Formula & Symmetry & Theory & Remark & Result \\
\hline
Mg2HfZr2 & I4/mmm, #139 & ML-r²SCAN & - & transverse acoustic velocity 2.60 km/s \\
SrMo(PO4)2 & P-1, #2 & ML-r2SCAN+U & - & largest local spin moment inside an integration sphere 1.15 μB \\
K2NiGeO4 & Cmc21, #36 & ML-r2SCAN+U & - & predicted minimum direct band gap 3.02 eV \\
amorphous Sn0.36Ge0.3In0.23Al0.11O1.83 & - & ML-r2SCAN+rVV10 & a learned potential made the glass & bond length averaged over all bonds 1.997 angstrom \\